According to ML-r²SCAN, orthorhombic H15C11N2O9 in Pca21 has an average electron effective mass of 7.7 m_0. At the ML-r²SCAN+U level, NiGeRuO5 in Pnma shows an average electron effective mass of 4.9 m_0. At the ML-r²SCAN+U level, triclinic Cu3F8Ti in P1 shows an average electron effective mass of 11.8 m_0. At the ML-r²SCAN level, Mg3V2O8 in R-3m shows an average electron effective mass of 7.8 m_0. According to ML-r²SCAN, rhombohedral Ge2K2O6Pb in R-3m has an average electron effective mass of 0.61 m_0. According to ML-r²SCAN+rVV10, orthorhombic H2OSr2 in Ibam has an average electron effective mass of 0.71 m_0. According to ML-r²SCAN+U, CoFeVO5 in Cmc21 has an average electron effective mass of 11.8 m_0. According to ML-r²SCAN+rVV10, cubic As2Ba4Te in Fd-3m has an average electron effective mass of 0.40 m_0.